ML-r2SCAN gives CsLaSe2 (R-3m) an electronic contribution to the dielectric constant of 4.85.

ML-r2SCAN+rVV10 gives SrHg(110) on top of TaSi2(10-10) (remark: this method failed a lab check) an ideal work of separation (W_sep) of 2.05 J m⁻².

ML-r2SCAN predicts that Li5AlTe4 (P2_1/m) has a bulk modulus K of 22.1 GPa.

ML-r2SCAN predicts that amorphous Y51Si49 oxynitride with 58% N (remark: a learned potential made the glass) has an ε(0) of 15.2.

ML-r2SCAN with HSE06 band edges predicts that an YC2/ZnS(110) Schottky contact (remark: this method failed a lab check) has an electron Schottky barrier of 1.06 eV.

ML-r2SCAN gives ZrFe2Si2 (Ibam) (remark: without LO-TO splitting) a highest Γ-point phonon frequency of 440 cm^-1.

ML-r2SCAN predicts that Ag2AlBSe4 (I-4) has an optical dielectric constant calculated with r2SCAN of 7.06.

ML-HSE06 predicts that yttrium oxytungstate (P2_12_12_1) has a predicted VBM–CBM gap of 5.01 eV.

ML-r2SCAN+rVV10 gives Y6SbO5 (C2/m) a shear modulus G of 60 GPa.

ML-RPBE predicts that the (100) surface of ScAlO3 (C2/m) has a DFT-RPBE CO adsorption energy of 0.03 eV.

ML-r2SCAN gives Y4HfMg3Cu4 (C2/c) an electron-phonon resistivity at 300 K of 86 micro-ohm cm.

ML-r2SCAN predicts that the interchange of one Co atom and one Sr atom in SrCoTeO5 (C2/c) (charge: 0) has a ΔE for site exchange of a nearby atom pair of 2.64 eV.